Note: every value here is a machine-learned estimate of the named method's result; none was calculated or measured. Some random noise has been added.

For the relaxed separation energy per unit area of the RuAl(110)/YOF(0001) (rhombohedral oxyfluoride type) junction incorporating 9.1 N atoms per square nanometre (remark: not checked against measurements), ML-DFT-r2SCAN yields about 0.5 J m⁻².
Within ML-DFT-r2SCAN, the segregation energy (negative when the best interface site is more stable than a site inside the semiconductor) for Se occupying one Ge site at the buried interface of Hf<sub>2</sub>Ga<sub>3</sub>-covered Ge(111) (remark: an idealized interface) comes to -3.0 eV.
When Ir(111) deposited over Cl at 6.0 atoms per nm² on Ta<sub>2</sub>O<sub>5</sub>(111) (B-type pentoxide type) (remark: this method failed a lab check: a work of adhesion's change between two substrates) is treated with ML-r2SCAN+rVV10, the film-substrate work of separation (including relaxation, with the impurity remaining on the surface where it is more stable) is about 0.13 J m⁻².
Question: For one Mn atom adsorbed on the sheet with the Al adatom as its nearest neighbour in 1L MoSe<sub>2</sub> (remark: all defects neutral), what is the defect-defect binding energy in ML-DFT-HSE06? Answer: 2.0 eV.
The ML-DFT-r2SCAN work of separation after relaxation for a film of Cd(0001) on HfO<sub>2</sub>(001) (tetragonal zirconia structure) with C at a dose of 3.4e14 cm^-2 at the interface (remark: not checked against measurements) is 0.24 J m⁻².
With exchange and correlation described by ML-DFT-r2SCAN, the best-site segregation energy (interface minus semiconductor interior) for a substitutional Sb atom placed at the a-Ta<sub>0.8</sub>Zr<sub>0.2</sub>O<sub>2.4</sub>-on-SiGe<sub>3</sub>(001) interface (remark: an idealized interface; a learned potential made the glass) is -0.7 eV.
Within ML-DFT-HSE06, the binding energy (positive if they attract) (between neutral defects) for N on O's site next to interstitial Ni in anatase TiO2 (I41/amd) comes to 3.31 eV.
Within the ML-r2SCAN+rVV10 approximation, the work of separation for TiN(001) on WC-ended W<sub>2</sub>C(110) (ζ-Fe2N type) with 6.3 N atoms per square nanometre between them (remark: this method has passed no lab check, and failed one on pairs that react) takes the value 1.5 J m⁻².
